# Learned estimates of DFT results for possibly hypothetical materials (not calculations)

ML-hybrid DFT (HSE06) predicts that Ca2VSi2O8 in P4bm has an ion-clamped dielectric constant of 2.99.
ML-hybrid DFT (HSE06) predicts that Ni(SCN)2 in P1 has an ion-clamped dielectric constant of 4.27.
ML-hybrid DFT (HSE06) predicts that Zn<sub>2</sub>HgMgSe<sub>4</sub> in No. 82 has an ion-clamped dielectric constant of 6.15.
ML-HSE06, on the structure from r2SCAN gives Zn<sub>3</sub>Mg<sub>12</sub>Ca<sub>5</sub>Si<sub>2</sub>N<sub>16</sub> in No. 25 a high-frequency dielectric constant (HSE06) of 4.84.
ML-DFT (r2SCAN) predicts that Bi<sub>4</sub>MgO<sub>10</sub> in No. 1 has an ion-clamped dielectric constant of 6.18.
ML-r2SCAN and r2SCAN+rVV10 gives Cs2HgSnS4 in Cm an ion-clamped dielectric constant of 4.36.
ML-r2SCAN and r2SCAN+rVV10 gives In<sub>2</sub>BiSe<sub>4</sub> in No. 126 an ion-clamped dielectric constant of 7.88.
ML-DFT (r2SCAN) gives BeB2O4 in I-4 an ion-clamped dielectric constant of 2.98.
ML-r2SCAN+U and PBEsol+U predicts that FeSbO<sub>2</sub>F<sub>2</sub> in No. 15 has an ion-clamped dielectric constant of 5.41.
ML-hybrid DFT (HSE06) gives Zn<sub>2</sub>MgS<sub>3</sub> in No. 44 an ion-clamped dielectric constant of 4.64.
ML-hybrid DFT (HSE06) gives Rb2SeCl6 in Fm-3m an ion-clamped dielectric constant of 3.45.
ML-hybrid DFT (HSE06) gives CaBiAlB2O7 in Cmm2 an ion-clamped dielectric constant of 3.72.
ML-hybrid DFT (HSE06) gives RuMg<sub>3</sub>O<sub>5</sub> in No. 12 an ion-clamped dielectric constant of 4.17.
ML-DFT (r2SCAN) gives CaSn3S4 in R-3m an ion-clamped dielectric constant of 13.2.
ML-hybrid DFT (HSE06) gives Ga<sub>3</sub>LaO<sub>6</sub> in No. 62 an ion-clamped dielectric constant of 3.91.
ML-hybrid DFT (HSE06) predicts that C<sub>12</sub>H<sub>22</sub>SrO<sub>14</sub> in No. 5 has an ion-clamped dielectric constant of 2.36.